Every entry in this file is a machine-learned estimate of what the listed functional would return, not a calculated or measured result. Some random noise has been added.

According to ML-estimated HSE06, the neutral-pair binding energy for the nearest-neighbour configuration of an interstitial Cl atom and one Ag atom in an interstitial position in Si equals about 0.9 eV.
The binding energy (cost of moving the two defects far apart, all species neutral) for the nearest-neighbour pair of Ti substituting for Ge and substitutional Sn on the Ge site in Ge (Fd-3m), according to ML-estimated HSE06, is 0.14 eV.
Evaluating the neutral binding energy (referenced to the two isolated neutral defects, positive if pairing is favoured) for the Ta_i defect directly beside Sn at a site normally held by Si in silicon with ML-estimated HSE06 gives 0.50 eV.
The ML-estimated r2SCAN prediction for the bulk-to-interface transfer energy (dopant energy at the best interface site minus that in the semiconductor) of B at an interstitial site at the plane of contact between Sb and Si(110) (remark: an idealized interface) is about -2.3 eV.
In ML-estimated r2SCAN, the segregation energy per atom (most stable interface position minus a position inside the semiconductor) associated with interstitial N at the interface that Si(110) forms with TaGe2 (remark: an idealized interface) is -2.28 eV.
Based on ML-estimated r2SCAN, the relaxed work of separation (impurity left on the energetically preferred surface) for the Nb(110)/Mo2C(111) (ζ-Fe2N structure) junction incorporating 13.3 atoms of N per square nanometre (remark: not checked against measurements) is estimated at 1.2 J/m².
[ML-estimated HSE06] The defect binding energy (pair and separate parts all uncharged, positive means bound) for the Na_Ca substitutional defect and a vacancy left by a missing F atom side by side in fluorite CaF2 is 5.5 eV.
The ML-estimated r2SCAN+rVV10 prediction for the relaxed work of separation (impurity left on the energetically preferred surface) of Sn(100) on FeB-type TiSi(210) with H at 12.4 atoms per nm² trapped beneath the film (remark: this method has passed no lab check, and failed one on pairs that react) is 0.77 J/m².
We consider rutile SnO2 containing an interstitial Al atom and Ni on the Sn sublattice as nearest neighbours, for which the ML-estimated HSE06 pairing energy (isolated neutral defects minus neutral pair, positive if bound) is about 3.6 eV.
With exchange and correlation described by ML-estimated HSE06, the binding energy (energy released when two neutral defects form a neutral pair) for the centre in monolayer MoS2 resulting from the capture of an added S atom on top of the layer by a vacancy on the S sublattice is 4.4 eV.
The complex binding energy (sum of the two neutral formation energies minus that of the neutral pair) obtained with ML-estimated HSE06 for one S atom in place of a host Se atom immediately neighbouring interstitial H in bulk 2H-WSe2 is about 0.2 eV.
With ML-estimated r2SCAN, the relaxed interfacial work of separation for an interface holding B at 0.20 monolayer coverage between NiAl(110) and CoSi(001) (FeSi structure) (remark: not checked against measurements) is about 2.9 J/m2.
